{"compound": "MgIrF6", "space_group": "R-3", "system": "Ir and Mg on each other's sites, charge: 0", "method": "ML-r2SCAN", "formation energy of a close antisite pair [eV]": 2.08}
{"compound": "Fe₃Li(PO₄)₄", "space_group": "Imm2, No. 44", "method": "ML-HSE06", "predicted band gap [eV]": 0.39}
{"compound": "SnTa on amorphous Al2O3", "method": "ML-r2SCAN", "remark": "a learned potential made the glass", "ideal work of separation with unrelaxed surfaces [J/m^2]": 0.40}
{"compound": "Cu₄HgZnGe₂O₈", "space_group": "P2/c, No. 13", "method": "ML-r2SCAN", "predicted band gap [eV]": 0.47}
{"compound": "monolayer h-BN on Ru(0001)", "method": "ML-r²SCAN+rVV10", "work of separation without relaxation [J/m^2]": 0.46}
{"compound": "K₄Ni₃Ti₃As₂O₁₆", "space_group": "Cm, No. 8", "method": "ML-r²SCAN+U", "E_form [eV atom⁻¹]": -2.17}
{"compound": "B₄H₁₂N₂O₈P₂Zn₂", "space_group": "P1̄, No. 2", "method": "ML-r²SCAN+rVV10", "me* [m_e]": 0.80}
{"compound": "Li₂ZrSnTe₄", "space_group": "I4̄2m, No. 121", "system": "neutral tellurium vacancy defect (VTe), Te-rich", "method": "ML-r²SCAN+rVV10", "formation enthalpy [eV]": 2.62}
{"compound": "osmium(0001) bonded to Ti-terminated Ti₂GaC(0001) (211 MAX type)", "method": "ML-r²SCAN+rVV10", "remark": "this method failed a lab check", "interface separation energy [J/m^2]": 6.08}
{"compound": "CuInCr₄Se₈", "space_group": "F4̄3m, No. 216", "system": "neutral selenium vacancy defect (VSe), Se-rich", "method": "ML-r²SCAN+rVV10", "formation enthalpy [eV]": 2.62}
{"compound": "iridium(111) bonded to Nb-terminated Nb₂AlC(0001) (211 MAX type)", "method": "ML-r²SCAN+rVV10", "remark": "this method failed a lab check", "interface separation energy [J/m^2]": 6.32}
{"compound": "antifluorite Ca₂Ge", "system": "(111) face, from the bulk band edges", "method": "ML-HSE06", "ionisation energy [eV]": 2.89}
{"compound": "CdZn₁₁Ti₂₄O₆₀", "space_group": "Imm2, No. 44", "system": "Ti_Cd + Cd_Ti antisite pair, charge: 0", "method": "ML-r2SCAN", "formation energy of a close antisite pair [eV]": 0.51}
{"compound": "pyrochlore lanthanum zirconate (110) covered by hexagonal cadmium sulfide (101̄0)", "method": "ML-r²SCAN+rVV10 with HSE06 band edges", "valence band lineup (film measured from the substrate) [eV]": 1.16}
{"compound": "GeSe₂", "space_group": "P3̄m1, No. 164", "system": "neutral germanium vacancy defect (VGe), Ge-rich", "method": "ML-r²SCAN+rVV10", "formation enthalpy [eV]": 2.13}
{"compound": "Bi₁₂TeO₂₀", "space_group": "I23, No. 197", "method": "ML-r2SCAN", "remark": "without LO-TO splitting", "highest phonon wavenumber at q = 0 (without LO–TO splitting) [cm^-1]": 665}
{"compound": "Hf₃Rh₂O₂", "space_group": "I4/mmm, No. 139", "method": "ML-r2SCAN", "shear modulus μ [GPa]": 74}
{"compound": "Na₂Mg₂Se₃", "space_group": "C2/c, No. 15", "method": "ML-r2SCAN", "hole effective mass [m_e]": 1.59}
{"compound": "Ca₈H₂As₄O", "space_group": "I4/mmm, No. 139", "method": "ML-r2SCAN", "predicted band gap [eV]": 1.56}
{"compound": "Rb₃NbO₄", "space_group": "P6₃mc, No. 186", "method": "ML-PBE0", "high-frequency dielectric constant": 2.41}
{"compound": "Zr₃V₂O", "space_group": "P4₁32, No. 213", "method": "ML-r2SCAN", "shear modulus μ [GPa]": 60}
{"compound": "SbNOF₆", "space_group": "R3, No. 146", "system": "O_Sb + Sb_O antisite pair, charge: 0", "method": "ML-r²SCAN+rVV10", "formation energy of a close antisite pair [eV]": 6.40}
{"compound": "1L-SnSe₂/tantalum disulfide interface", "method": "ML-r²SCAN+rVV10 with HSE06 band edges", "remark": "this method failed a lab check", "electron barrier height [eV]": 0.92}
{"compound": "amorphous 67.4SiO₂·27.4HfO₂·5.3Y₂O₃", "method": "ML-r²SCAN+rVV10", "remark": "a learned potential made the glass", "density ρ [g/cm3]": 4.22}